Machine-learning estimates for real and hypothetical materials:

According to ML-HSE06 + spin-orbit coupling, Cd0.1875Mg0.8125Te/Zn0.125Cd0.875Te on CdTe(001) has a predicted energy gap of the second layer of 1.3 eV.

At the ML-HSE06 + spin-orbit coupling level, MgTe/In0.8125Ga0.1875P on CdTe(001) shows a predicted energy gap of the second layer of 0.32 eV.

According to ML-HSE06 + spin-orbit coupling, In<sub>0.125</sub>Al<sub>0.125</sub>Ga<sub>0.75</sub>As/AlP<sub>0.625</sub>Sb<sub>0.375</sub>, strained to AlAs<sub>0.1875</sub>Sb<sub>0.8125</sub> (110) has a predicted energy gap of the second layer of 0.9 eV.

According to ML-HSE06 + spin-orbit coupling, GaAs/In<sub>0.6875</sub>Al<sub>0.3125</sub>P, strained to InP (001) has a predicted energy gap of the second layer of 1.8 eV.

At the ML-HSE06 + spin-orbit coupling level, Zn<sub>0.8125</sub>Mg<sub>0.1875</sub>S<sub>0.0625</sub>Se<sub>0.9375</sub>/In<sub>0.6875</sub>Al<sub>0.3125</sub>P, strained to GaAs (001) shows a predicted energy gap of the second layer of 2.1 eV.

According to ML-HSE06 + spin-orbit coupling, Al<sub>0.875</sub>Ga<sub>0.125</sub>As/Al<sub>0.4375</sub>Ga<sub>0.5625</sub>As, strained to In<sub>0.1875</sub>Ga<sub>0.8125</sub>As (001) has a predicted energy gap of the second layer of 1.7 eV.

At the ML-HSE06 + spin-orbit coupling level, AlP/In<sub>0.1875</sub>Ga<sub>0.8125</sub>P, strained to GaAs (110) shows a predicted energy gap of the second layer of 1.9 eV.

At the ML-HSE06 + spin-orbit coupling level, In<sub>0.125</sub>Ga<sub>0.875</sub>As<sub>0.1875</sub>Sb<sub>0.8125</sub>/InAs<sub>0.625</sub>P<sub>0.375</sub>, strained to InP (001) shows a predicted energy gap of the second layer of 0.7 eV.

At the ML-HSE06 + spin-orbit coupling level, In<sub>0.75</sub>Al<sub>0.125</sub>Ga<sub>0.125</sub>As/In<sub>0.75</sub>Ga<sub>0.25</sub>As, strained to In<sub>0.25</sub>Al<sub>0.75</sub>As (110) shows a predicted energy gap of the second layer of 0.49 eV.

According to ML-HSE06 + spin-orbit coupling, GaAs<sub>0.3125</sub>Sb<sub>0.6875</sub>/In<sub>0.25</sub>Al<sub>0.75</sub>As<sub>0.25</sub>Sb<sub>0.75</sub>, strained to In<sub>0.625</sub>Al<sub>0.375</sub>As (001) has a predicted energy gap of the second layer of 1.2 eV.

According to ML-HSE06 + spin-orbit coupling, In<sub>0.5625</sub>Ga<sub>0.4375</sub>As<sub>0.625</sub>P<sub>0.0625</sub>Sb<sub>0.3125</sub>/Hg<sub>0.125</sub>Mg<sub>0.875</sub>S<sub>0.125</sub>Se<sub>0.875</sub>, strained to Hg<sub>0.4375</sub>Cd<sub>0.5625</sub>S (110) has a predicted energy gap of the second layer of 2.8 eV.

At the ML-HSE06 + spin-orbit coupling level, In0.1875Ga0.8125Sb/InP on GaSb(001) shows a predicted energy gap of the second layer of 0.9 eV.